# A fitted model's guesses for real and hypothetical materials (not calculations)

With ML-r²SCAN+U, we obtain for Mg<sub>3</sub>Fe<sub>9</sub>O<sub>16</sub> (space group P2) a hydrostatic bulk modulus of 184 GPa.
With ML-DFT-r2SCAN, we obtain for Cu<sub>2</sub>O(SeO<sub>4</sub>) (space group C2/m) a hydrostatic bulk modulus of 55 GPa.
Calculations on H<sub>2</sub>ScN<sub>3</sub> (space group Pnma) with ML-DFT-r2SCAN yield a hydrostatic bulk modulus of 59 GPa.
With ML-DFT-r2SCAN, we obtain for Cr<sub>5</sub>MnSn<sub>2</sub> (space group P-4m2) a hydrostatic bulk modulus of 76 GPa.